Machine-learning estimates, not calculations

According to surrogate r²SCAN+rVV10, a film of Y2C3 (100) on WN (10-10) has an ideal work of separation of 2.12 J/m2. According to surrogate r²SCAN+rVV10, a film of Ti2O (10-10) on Mo3Si (100) has an ideal work of separation of 5.42 J/m2. According to surrogate r²SCAN+rVV10, P63/mmc Zn(0001) on P6/mmm MgB2(10-10) has an ideal work of separation of 2.19 J/m2. At the surrogate r²SCAN+rVV10 level, Be (0001) on a SnO2 (100) substrate (remark: this method failed a lab check: a work of adhesion's change between two substrates) shows an ideal work of separation of 3.05 J/m2. At the surrogate r²SCAN+rVV10 level, P-3m1 MgCl2(0001) on I4/m CsAgO(110) shows an ideal work of separation of 0.21 J/m2. According to surrogate r²SCAN+rVV10, a film of ZnSnF6 (11-20) on LuPO4 (110) has an ideal work of separation of 1.14 J/m2. According to surrogate r²SCAN+rVV10, Pm-3m TiRu(110) on P63/mcm Ti5Si3(10-10) has an ideal work of separation of 5.02 J/m2. According to surrogate r²SCAN+rVV10, a film of NaHoS2 (10-11) on Tl2O (0001) has an ideal work of separation of 0.37 J/m2.